Predictions of a model fitted to DFT for known or invented materials.

* non-crystalline Sn-doped Ga₂O₃ (19 cation % Sn): ML-r2SCAN+rVV10 (remark: a learned potential made the glass) density 5.62 g/cm³
* F-43m copper(I) chloride (110) on Fm-3m magnesium sulfide (100): ML-r2SCAN+rVV10 with HSE06 band edges valence offset (film less substrate) 0.83 eV
* CaCrCuS₃ (P2₁/m): ML-r2SCAN+rVV10 energy of formation -1.30 eV/atom
* In₀.₁₂₅Ga₀.₈₇₅As₀.₂₅Sb₀.₇₅/Cd₀.₁₂₅Mg₀.₈₇₅Se heterojunction, strained to GaSb (110): ML-HSE06 + SOC (remark: this method failed a lab check) hole barrier from the first layer into the second 2.16 eV
* Pnnm FeAs2(101) on I-4m2 KGa3(112): ML-r2SCAN+rVV10 (remark: this method failed a lab check) work of separation 1.74 J/m²
* indium oxide/AlGaAs₂ insulator-semiconductor interface: ML-r2SCAN with hybrid band edges (remark: a learned potential made the glass; this method failed a lab check) electron barrier -1.85 eV
* trichromium silicide/6H-SiC(000-1) Schottky junction: ML-r2SCAN interface energy 2.78 J/m²
* HfPtCuAl (F-43m), (110) surface: ML-r2SCAN work function 4.24 eV